compound & space group & functional & estimated band gap [eV] \\
\hline
Mg3Ca11Te14 & R3, no. 146 & ML-HSE06 & 2.71 \\